Machine-learning estimates, not calculations

Within estimated r2SCAN+rVV10, R-3 ZnPdF6(01-12) on R-3m Sr3V2O8(0001) is found to have a work of separation (WoS) of 0.68 J/m^2.
Within estimated r2SCAN+rVV10, anti-ThCr2Si2-type La2BiO2 (103)/tetragonal HfH2 (101) is found to have a work of separation (WoS) of 1.31 J/m^2.
Within estimated r2SCAN+rVV10, hexagonal NbAu2 (10-10)/cubic Si (110) (remark: this method failed a lab check: work of separation) is found to have a work of separation (WoS) of 3.47 J/m^2.
Fm-3m NbN(100) on I41md NbAs(001) was studied in estimated r2SCAN+rVV10, where its work of separation (WoS) equals 3.06 J/m^2.
wurtzite-derived Zn2PN3 (100)/trigonal GeO2 (10-10) was studied in estimated r2SCAN+rVV10, where its work of separation (WoS) equals 2.35 J/m^2.
C15 YPt2 (111)/rutile IrO2 (101) was studied in estimated r2SCAN+rVV10, where its work of separation (WoS) equals 4.39 J/m^2.
a Rh (001) coating on BeAl2O4 (100) (olivine structure) was studied in estimated r2SCAN+rVV10 (remark: this method failed a lab check: a work of adhesion's change between two substrates), where its interfacial cleavage energy equals 1.98 J/m^2.
cubic BP (111)A/cubic GaN (111)A was studied in estimated r2SCAN+rVV10, where its work of separation (WoS) equals 4.25 J/m^2.